compound	functional	remark	n-type SBH [eV]
AuSn4(010) (Ccce)/ThOS(001) (P4/nmm)	ML-r2SCAN+rVV10 with HSE06 band edges	this method failed a lab check	-0.18
MoSi2(001) (I4/mmm)/TlBr(110) (Pm-3m)	ML-r2SCAN+rVV10 with HSE06 band edges	this method failed a lab check	0.13